Machine-learning estimates, not calculations

surrogate r²SCAN+rVV10 run on hexagonal Zr(10-10) on tetragonal Nb3Si2(100) finished: work per unit area to separate the interface into two free surfaces = 4.12 J/m2
surrogate r²SCAN+rVV10 run on AuCu3-type TmIn3(100) on orthorhombic AuSn4(010) finished: work per unit area to separate the interface into two free surfaces = 1.58 J/m2
surrogate r²SCAN+rVV10 run on hexagonal Re(10-11) on cubic CoSi2(111) finished: work per unit area to separate the interface into two free surfaces = 4.69 J/m2
surrogate r²SCAN+rVV10 run on hexagonal CdSe(10-10) on cubic RbI(100) finished: work per unit area to separate the interface into two free surfaces = 0.26 J/m2
surrogate r²SCAN+rVV10 run on Ag(001) on Ti2N(110) (anti-rutile structure) (remark: this method has passed no lab check, and failed one on pairs that react) finished: reversible work per unit area to separate the interface into two free surfaces = 2.55 J/m2
surrogate r²SCAN+rVV10 run on fcc Cu(111) on monoclinic Ti8Se3(20-1) finished: work per unit area to separate the interface into two free surfaces = 3.56 J/m2
surrogate r²SCAN+rVV10 run on cubic LaRh2(110) on rock-salt KH(100) (remark: this method failed a lab check: work of separation) finished: work per unit area to separate the interface into two free surfaces = 1.31 J/m2
surrogate r²SCAN+rVV10 run on orthorhombic SrSi6N8(010) on tetragonal KAlF4(001) finished: work per unit area to separate the interface into two free surfaces = 0.19 J/m2
surrogate r²SCAN+rVV10 run on Cr(110) on B-ended W2B(001) (CuAl2 type) (remark: this method has passed no lab check, and failed one on pairs that react) finished: reversible work per unit area to separate the interface into two free surfaces = 4.96 J/m2
surrogate r²SCAN+rVV10 run on P-62m Pd2Si(0001) on Pmn21 TaIrTe4(001) finished: work per unit area to separate the interface into two free surfaces = 1.21 J/m2
surrogate r²SCAN+rVV10 run on antifluorite Na2O(111) on cubic SrTe(100) finished: work per unit area to separate the interface into two free surfaces = 0.33 J/m2
surrogate r²SCAN+rVV10 run on tetragonal W2B(101) on rhombohedral Y2C(0001) finished: work per unit area to separate the interface into two free surfaces = 3.05 J/m2
surrogate r²SCAN+rVV10 run on hexagonal SrPd5(10-10) on orthorhombic Fe3C(010) finished: work per unit area to separate the interface into two free surfaces = 4.33 J/m2
surrogate r²SCAN+rVV10 run on TiAl(101) on Mo2N(101) (anti-anatase type) (remark: this method has passed no lab check, and failed one on pairs that react) finished: reversible work per unit area to separate the interface into two free surfaces = 4.21 J/m2
surrogate r²SCAN+rVV10 run on Pm-3m NiAl(110) on Cmmm Nb5B6(010) finished: work per unit area to separate the interface into two free surfaces = 3.89 J/m2
surrogate r²SCAN+rVV10 run on SiC(110) [F-43m] on orthorhombic BaCeO3(001) finished: work per unit area to separate the interface into two free surfaces = 2.26 J/m2
surrogate r²SCAN+rVV10 run on La(111) on B2O3(01−11) (trigonal boria structure) (remark: this method failed a lab check: a work of adhesion's change between two substrates) finished: reversible work per unit area to separate the interface into two free surfaces = 0.84 J/m2
surrogate r²SCAN+rVV10 run on fcc Cu(111) on cubic ScPdSb(110) (remark: this method failed a lab check: work of separation) finished: work per unit area to separate the interface into two free surfaces = 2.44 J/m2
surrogate r²SCAN+rVV10 run on monoclinic MnPS3(001) on tetragonal HgI2(001) finished: work per unit area to separate the interface into two free surfaces = 0.19 J/m2
surrogate r²SCAN+rVV10 run on β′-TaRu(110) on hexagonal Pd2Si(10-10) finished: work per unit area to separate the interface into two free surfaces = 4.24 J/m2
surrogate r²SCAN+rVV10 run on γ′-Cu3Al(001) on orthorhombic BaBr2(001) (remark: this method failed a lab check: work of separation) finished: work per unit area to separate the interface into two free surfaces = 0.59 J/m2
surrogate r²SCAN+rVV10 run on P63mc CdBr2(0001) on I41/amd Mg2NF(100) finished: work per unit area to separate the interface into two free surfaces = 0.35 J/m2
surrogate r²SCAN+rVV10 run on Immm Nb3B4(001) on Fm-3m TaC(100) finished: work per unit area to separate the interface into two free surfaces = 5.3 J/m2
surrogate r²SCAN+rVV10 run on P63/mmc Lu(0001) on P63/mmc Mo2GaC(10-12) finished: work per unit area to separate the interface into two free surfaces = 3.78 J/m2
surrogate r²SCAN+rVV10 run on Pm-3m YAg(110) on Pm-3m LaAlO3(110) (remark: this method failed a lab check: work of separation) finished: work per unit area to separate the interface into two free surfaces = 2.24 J/m2
surrogate r²SCAN+rVV10 run on Cu(001) on B-ended NbB2(0001) (aluminium diboride structure) (remark: this method has passed no lab check, and failed one on pairs that react) finished: reversible work per unit area to separate the interface into two free surfaces = 3.47 J/m2
surrogate r²SCAN+rVV10 run on Fm-3m Ag(110) on Ibam SiSe2(010) (remark: this method failed a lab check: work of separation) finished: work per unit area to separate the interface into two free surfaces = 0.55 J/m2
surrogate r²SCAN+rVV10 run on cubic LaSn3(110) on cubic ZrRu(110) finished: work per unit area to separate the interface into two free surfaces = 3 J/m2
surrogate r²SCAN+rVV10 run on hexagonal WS2(0001) on rhombohedral Bi2Te2S(0001) finished: work per unit area to separate the interface into two free surfaces = 0.26 J/m2
surrogate r²SCAN+rVV10 run on rhombohedral Ni3S2(10-11) on anti-ThCr2Si2-type Gd2BiO2(001) finished: work per unit area to separate the interface into two free surfaces = 3.07 J/m2
surrogate r²SCAN+rVV10 run on Cu(111) on Nb2C(01−12) (anti-CdI2 type) (remark: this method has passed no lab check, and failed one on pairs that react) finished: reversible work per unit area to separate the interface into two free surfaces = 3.13 J/m2
surrogate r²SCAN+rVV10 run on Fm-3m Ni(111) on P-3m1 La2O2S(01-11) (remark: this method failed a lab check: work of separation) finished: work per unit area to separate the interface into two free surfaces = 1.32 J/m2